Properties predicted by machine learning for possibly hypothetical materials:

Ca3Mg2Cu2P4 (P-3m1), at 300 K by ML-DFT (r2SCAN) → lattice thermal conductivity without isotope scattering 5.0 W/(m·K)
bilayer SbLaO4 by ML-r2SCAN+rVV10 (remark: this method failed a lab check) → work of separation 0.406 J m-2